| compound | space group | case | theory | remark | result |
|---|---|---|---|---|---|
| α-aluminium | - | Mn at infinite dilution | ML-DFT-r2SCAN | - | enthalpy of dissolution of the solute from its elemental form -0.61 eV |
| a-SiO2/a-HfO2 heterostructure with a ternary oxide interlayer of 75 cation% Ag and 25 cation% C | - | - | ML-DFT-r2SCAN | a learned potential made the glass; this method failed a lab check; the HfO2 is largely crystalline | V_th shift -0.923 V |
| monolayer GaTe on Bi(01-12) | - | - | ML-r2SCAN+rVV10 with HSE06 band edges | this method failed a lab check | n-type barrier height 0.59 eV |
| (001)-oriented orthorhombic germanium(II) fluoride surface | P212121 | from the bulk band edges | ML-DFT-HSE06 | - | ionization potential 7.22 eV |
| 1L-PdSe2/NbN(100) interface | - | - | ML-r2SCAN+rVV10 | - | W_ad (unrelaxed) 2.61 J/m^2 |
| Y3W on amorphous HfO2 | - | - | ML-DFT-r2SCAN | a learned potential made the glass | W_sep (unrelaxed) 3.57 J/m^2 |
| amorphous TiO2-MgO-La2O3-SiO2 (23 mol% MgO, 6.3 mol% SiO2 and 4.7 mol% La2O3, balance TiO2) | - | - | ML-DFT-r2SCAN | a learned potential made the glass | predicted energy gap including band tails 3.04 eV |
| tetragonal barium imide | I4mm | - | ML-DFT-r2SCAN | - | CBM effective mass 0.54 m_0 |
| orthorhombic Ta9GdCa2O26 | Pmm2 | - | ML-DFT-HSE06 | - | predicted energy gap 4.38 eV |
| ZnH4C4O4 | C2 | (201) surface | ML-DFT-r2SCAN | - | ionization potential 6.98 eV |
| Sc3Zn4Ga2 | C2/m | - | ML-DFT-r2SCAN | - | Drude plasma frequency 4.13 eV |
| amorphous S91Al9 oxynitride with 76% N | - | - | ML-r2SCAN with HSE06's shift | a learned potential made the glass; this method failed a lab check | predicted band gap energy by the Tauc method 3.86 eV |
| Sr(BF4)2 | C2/m | - | ML-DFT-r2SCAN | - | electronic contribution to the dielectric constant 1.94 |
| CuVO2 | R-3m | (01-12) surface | an ML model of the study of adsorption in HSE06+D4 (starting from r2SCAN's structures) | - | CO adsorption energy (HSE06+D4) -0.72 eV |
| In impurity in Ag at T = 650 K | - | - | ML-DFT-r2SCAN | - | grain boundary segregation free energy -0.12 eV |
| Au2Pb on O-terminated diamond(110) | - | - | ML-r2SCAN with HSE06 band edges | this method failed a lab check | n-type barrier height 2.92 eV |
| cubic Ru2FeV | Fm-3m | one ruthenium and one iron atom with their lattice sites swapped, charge: 0 | ML-DFT-r2SCAN | - | antisite pair formation energy (nearby sites) 0.29 eV |
| amorphous HfO2-doped La2O3 (24.6 mol% HfO2) | - | - | ML-r2SCAN+rVV10 | a learned potential made the glass | mass density 6.65 g/cm³ |
| (110)-oriented tetragonal CdRb2Br4 surface | I-4 | from the bulk band edges | ML-r2SCAN+rVV10 | - | ionization potential 6.48 eV |
| TlBiS2(0001) [R-3m]/BN(110) [F-43m] interface | - | - | ML-r2SCAN+rVV10 with HSE06 band edges | - | valence band offset of TlBiS2 with respect to BN 3.70 eV |
| BaZrO3/La0.5Bi0.5InO3 on Y0.5Bi0.5ScO3(001) | - | - | an ML model of a dielectric-dependent hybrid + SOC | this method failed a lab check | valence band offset of BaZrO3 with respect to La0.5Bi0.5InO3 -1.16 eV |
| (112)-oriented tetragonal MgFe6Ge surface | P4/mmm | - | ML-DFT-r2SCAN | - | surface energy γ 1.79 J/m^2 |
| (130)-oriented orthorhombic Li2AuY surface | Cmcm | - | ML-DFT-r2SCAN | - | workfunction 3.19 eV |
| triclinic VNa2CsO4 | P-1 | - | ML-r2SCAN and HSE06 | - | electronic contribution to the dielectric constant 2.71 |